Machine-learning estimates, not calculations

Task: estimate the ML-estimated r²SCAN+rVV10 result for a film of Cu(001) on rhenium diboride-structured ReB₂(101̄0) (remark: this method has passed no lab check, and failed one on pairs that react).
Answer: work of interfacial separation per unit area 3.96 J m⁻²

Q: What does ML-estimated r²SCAN+rVV10 give for orthorhombic CaAg(111) with a body-centered tetragonal In(110) overlayer?
A: The interface separation energy is 1.49 J m⁻².

Q: What does ML-estimated r²SCAN+rVV10 give for δ-ZnCl₂(010) with a tetragonal WB(001) overlayer (remark: this method failed a lab check: work of separation)?
A: The interface separation energy is 0.88 J m⁻².

Q: What does ML-estimated r²SCAN+rVV10 give for rhombohedral LaCuO₃(011̄2) with a body-centered tetragonal In(110) overlayer?
A: The interface separation energy is 3.41 J m⁻².

Q: What does ML-estimated r²SCAN+rVV10 give for tetragonal InGaP₂(100) [zincblende (110)] with a cubic ScPt₃(100) overlayer (remark: this method failed a lab check: work of separation)?
A: The interface separation energy is 2.8 J m⁻².

Task: estimate the ML-estimated r²SCAN+rVV10 result for perovskite GdScO₃(100) with a fcc Rh(100) overlayer (remark: this method failed a lab check: work of separation).
Answer: interface separation energy 2.17 J m⁻²

Task: estimate the ML-estimated r²SCAN+rVV10 result for fcc Cu(111) with a tetragonal TiH₂(112) overlayer.
Answer: interface separation energy 2.35 J m⁻²

Task: estimate the ML-estimated r²SCAN+rVV10 result for bcc V(110) with a NaTl-type LiGa(110) overlayer.
Answer: interface separation energy 3.39 J m⁻²